Surrogate-model predictions

Compound  Symmetry  System  Method  Migration barrier [eV]
Si3N4  P63/m  P migration by the vacancy mechanism, β-phase, on N's site, paired with a vacancy of N, charge -1  ML-estimated r²SCAN  4.87